ML-r2SCAN meta-GGA predicts that Sr6Al5Ga (space group R-3m) has an interband ε2 (0.75 eV) of 29.2.
ML-r2SCAN meta-GGA predicts that BaLa3B4O12 (space group R32, no. 155) has an interband ε2 (0.75 eV) of 2.18.